Rough figures, taken from calculations and perturbed at random.

The approximate r²SCAN+rVV10 with HSE06 band edges functional places the valence band step from BaSb2O6 to Ga2O3 for rhombohedral Ga2O3 (01-12) deposited on trigonal BaSb2O6 (10-11) at 0.56 eV.
For the valence band step from C to TaVO5 for orthorhombic TaVO5 (101) deposited on cubic C (100), the approximate r²SCAN+rVV10 with HSE06 band edges value is -2.0 eV.
If approximate r²SCAN+rVV10 with HSE06 band edges is used for trigonal Se (10-10) deposited on trigonal GeO2 (10-10), the resulting valence band step from GeO2 to Se is 2.94 eV.
Modelling monoclinic LaNbO4 (110) deposited on cubic CaO (100) with approximate r²SCAN+rVV10 with HSE06 band edges, one finds that the valence band step from CaO to LaNbO4 is about -0.67 eV.
With approximate r²SCAN+rVV10 with HSE06 band edges, the valence band step from Nd2O2Te to Ga2AsP for tetragonal Ga2AsP (100) [zincblende (110)] deposited on tetragonal Nd2O2Te (101) (remark: 4f levels left out) is -0.8 eV.
The approximate r²SCAN+rVV10 with HSE06 band edges prediction for the valence band step from Bi2Se3 to BaTiO3 of R3m BaTiO3(11-20) on R-3m Bi2Se3(0001) is about -1.43 eV.
Turning to orthorhombic MoO3 (100) deposited on trigonal MgO2H2 (0001), the approximate r²SCAN+rVV10 with HSE06 band edges valence band step from MgO2H2 to MoO3 amounts to about -1.83 eV.
Within the approximate r²SCAN+rVV10 with HSE06 band edges approximation, the valence band step from Li2AgSb to Si3N4 for trigonal Si3N4 (10-10) deposited on cubic Li2AgSb (110) takes the value about -3.2 eV.
For a system consisting of Fm-3m BaS(100) on Pmc21 ScAlN2(010) [wurtzite (10-10)], the approximate r²SCAN+rVV10 with HSE06 band edges valence band step from ScAlN2 to BaS is -1.36 eV.
Turning to SiC (110) [F-43m] deposited on cubic GaN (110), the approximate r²SCAN+rVV10 with HSE06 band edges valence band step from GaN to SiC amounts to 0.4 eV.
